Surrogate-model predictions

| crystal | functional | remark | ideal work of separation (W_sep) [J m⁻²] |
|---|---|---|---|
| C15 YRh2(111)/rhombohedral RbTbS2(10-14) interface | ML-estimated r²SCAN+rVV10 | this method failed a lab check: work of separation | 1.61 |
| hexagonal BaAgP(0001)/cubic Li3Sb(111) interface | ML-estimated r²SCAN+rVV10 | - | 1.06 |
| rhombohedral KLaTe2(01-12)/tetragonal ScPO4(110) interface | ML-estimated r²SCAN+rVV10 | - | 0.64 |
| fcc Ag(110)/cubic YPd3(110) interface | ML-estimated r²SCAN+rVV10 | - | 3.25 |
| rhombohedral ZrCl2(0001)/hexagonal CdSe(0001)A interface | ML-estimated r²SCAN+rVV10 | - | 0.26 |
| P6/mmm VB2(10-11) on C2/m Ni3Sn4(100) | ML-estimated r²SCAN+rVV10 | - | 3.08 |
| orthorhombic LaRh(001)/antifluorite Rh2P(111) interface | ML-estimated r²SCAN+rVV10 | - | 2.68 |
| cubic YB12(100)/orthorhombic MoO3(100) interface | ML-estimated r²SCAN+rVV10 | this method failed a lab check: work of separation | 2.23 |
| tetragonal MoSi2(110)/CrB-type NiB(111) interface | ML-estimated r²SCAN+rVV10 | - | 3.17 |
| trigonal MgCl2(0001)/rhombohedral Bi2Te2S(0001) interface | ML-estimated r²SCAN+rVV10 | - | 0.18 |
| orthorhombic CuTe(001)/zinc-blende BeTe(100) interface | ML-estimated r²SCAN+rVV10 | this method failed a lab check: work of separation | 0.32 |
| cubic Y2Ti2O7(100)/tetragonal K2PdCl4(001) interface | ML-estimated r²SCAN+rVV10 | - | 0.74 |
| tetragonal MoO2(101)/trigonal Ho2O2Se(01-11) interface | ML-estimated r²SCAN+rVV10 | this method failed a lab check: work of separation | 1.4 |
| L12 VRh3(110)/orthorhombic Zr2Se(100) interface | ML-estimated r²SCAN+rVV10 | - | 3.09 |
| hexagonal Nb2AlC(0001)/orthorhombic SrSn(111) interface | ML-estimated r²SCAN+rVV10 | - | 2.66 |
| hexagonal Ru(0001)/cubic Ti2C(111) interface | ML-estimated r²SCAN+rVV10 | - | 5.69 |